amorphous Si57Sn43 oxide
functional: ML-DFT (r2SCAN)
remark: a learned potential made the glass
static relative permittivity: 7.24

non-crystalline Ge–Si–Sb–Se (20 at.% Ge, 19 at.% Si, 22 at.% Sb and 39 at.% Se)
functional: ML-DFT (r2SCAN)
remark: a learned potential made the glass
static relative permittivity: 15.7

non-crystalline TaLaHfOx (Ta:La:Hf = 48:33:19)
functional: ML-DFT (r2SCAN)
remark: a learned potential made the glass
static relative permittivity: 20.4

non-crystalline AlSrTiHfOx (Al:Sr:Ti:Hf = 49:26:16:9)
functional: ML-DFT (r2SCAN)
remark: a learned potential made the glass
static relative permittivity: 11.9

non-crystalline ZnSiTeOx (Zn:Si:Te = 50:42:8)
functional: ML-DFT (r2SCAN)
remark: a learned potential made the glass
static relative permittivity: 8.3

amorphous Zr89Zn11 oxide
functional: ML-DFT (r2SCAN)
remark: a learned potential made the glass
static relative permittivity: 23.6

non-crystalline tantalum bismuth oxide (Bi/(Ta+Bi) = 0.13)
functional: ML-DFT (r2SCAN)
remark: a learned potential made the glass
static relative permittivity: 20.7

amorphous Al45La34Hf21 oxynitride with 46% N
functional: ML-DFT (r2SCAN)
remark: a learned potential made the glass
static relative permittivity: 18.9

non-crystalline In–As–Te–Se (22 at.% In, 20 at.% As, 22 at.% Te and 36 at.% Se)
functional: ML-DFT (r2SCAN)
remark: a learned potential made the glass
static relative permittivity: 19.4

non-crystalline Ge–Te–Se (17 at.% Ge, 78 at.% Te and 5 at.% Se)
functional: ML-DFT (r2SCAN)
remark: a learned potential made the glass
static relative permittivity: 28.5

non-crystalline SnBiOx (Sn:Bi = 70:30)
functional: ML-DFT (r2SCAN)
remark: a learned potential made the glass
static relative permittivity: 17.9

amorphous Zn43In23W19Mg15 oxide
functional: ML-DFT (r2SCAN)
remark: a learned potential made the glass
static relative permittivity: 14.7

non-crystalline AlTiGeOx (Al:Ti:Ge = 63:28:9)
functional: ML-DFT (r2SCAN)
remark: a learned potential made the glass
static relative permittivity: 12.6

non-crystalline TiHfTaOx (Ti:Hf:Ta = 69:25:6)
functional: ML-DFT (r2SCAN)
remark: a learned potential made the glass
static relative permittivity: 26.5

non-crystalline TaTiSiGaOx (Ta:Ti:Si:Ga = 52:25:16:7)
functional: ML-DFT (r2SCAN)
remark: a learned potential made the glass
static relative permittivity: 15.8

non-crystalline Si-Al-O-N (cation ratio Si:Al = 55:45, N/(N+O) = 0.32)
functional: ML-DFT (r2SCAN)
remark: a learned potential made the glass
static relative permittivity: 7.32

non-crystalline titanium hafnium silicon oxide (Hf/(Ti+Hf+Si) = 0.3, Si/(Ti+Hf+Si) = 0.08)
functional: ML-DFT (r2SCAN)
remark: a learned potential made the glass
static relative permittivity: 22.5

amorphous In44Ga21Hf21Sn14 oxide
functional: ML-DFT (r2SCAN)
remark: a learned potential made the glass
static relative permittivity: 15.7

non-crystalline GaGeWInOx (Ga:Ge:W:In = 42:34:16:8)
functional: ML-DFT (r2SCAN)
remark: a learned potential made the glass
static relative permittivity: 9.1

non-crystalline TeTiPOx (Te:Ti:P = 66:17:17)
functional: ML-DFT (r2SCAN)
remark: a learned potential made the glass
static relative permittivity: 20.2

non-crystalline BGaSiOx (B:Ga:Si = 41:31:28)
functional: ML-DFT (r2SCAN)
remark: a learned potential made the glass
static relative permittivity: 5.35

amorphous Si49Ti47Al4 oxide
functional: ML-DFT (r2SCAN)
remark: a learned potential made the glass
static relative permittivity: 9.2

non-crystalline LaTiHfTaOx (La:Ti:Hf:Ta = 69:21:7:3)
functional: ML-DFT (r2SCAN)
remark: a learned potential made the glass
static relative permittivity: 24.7

non-crystalline SrSiAlOx (Sr:Si:Al = 51:40:9)
functional: ML-DFT (r2SCAN)
remark: a learned potential made the glass
static relative permittivity: 9.6